Compound	Symmetry	Theory	Result
Ce3Hf2Zr10Pb5	P-1	ML-r²SCAN, quasi-harmonic to first order	r²SCAN orientation-averaged coefficient of linear thermal expansion at 300 K 9 ppm/°C
Nd₄Sn₇Pd₃O₂₃	R3c, no. 161	ML-r2SCAN	average linear thermal expansion coefficient at 300 K 7 ppm/°C
LuS₂	P1̄, no. 2	ML-r²SCAN+rVV10	average linear thermal expansion coefficient at 300 K 10 ppm/°C
PdSb	C2/m, no. 12	ML-r²SCAN, quasi-harmonic to first order	r²SCAN orientation-averaged coefficient of linear thermal expansion at 300 K 14 ppm/°C
GaTiTeF5	P1	ML-r²SCAN, quasi-harmonic to first order	r²SCAN orientation-averaged coefficient of linear thermal expansion at 300 K 23 ppm/°C
Ba₆Si₁₁B₁₈C₇N₁₈	R3m, no. 160	ML-r²SCAN+rVV10, quasi-harmonic to first order	r²SCAN orientation-averaged coefficient of linear thermal expansion at 300 K 4 ppm/°C
C8H5NO3	P21/c	ML-r²SCAN, quasi-harmonic to first order	r²SCAN orientation-averaged coefficient of linear thermal expansion at 300 K 20 ppm/°C
B8SbAs7	F-43m	ML-r2SCAN	average linear thermal expansion coefficient at 300 K 4 ppm/°C
Ta₂MnRuC₄	R3̄m, no. 166	ML-r²SCAN, quasi-harmonic to first order	r²SCAN orientation-averaged coefficient of linear thermal expansion at 300 K 7 ppm/°C
CuInO₃	R3̄, no. 148	ML-r2SCAN	average linear thermal expansion coefficient at 300 K 8 ppm/°C
Rb2AuPO4	Cc	ML-r2SCAN	average linear thermal expansion coefficient at 300 K 20 ppm/°C
SrFe₂O(BO₃)₂	R3̄c, no. 167	ML-r2SCAN	average linear thermal expansion coefficient at 300 K 3 ppm/°C